Rough figures, taken from calculations and perturbed at random

Calculations on a Ge_Si substitution next to Se at a Si site in silicon with approximate HSE06 yield a transition level above valence band (+1/0) of 1.14 eV.
With approximate HSE06, we obtain for S on the O site paired with Sn replacing a Si atom in α-quartz SiO2 (remark: the host may rearrange around S_O–Sn_Si(-1)) a pair binding energy (S_O(0) + Sn_Si(-1) → S_O–Sn_Si(-1)) of 0.86 eV.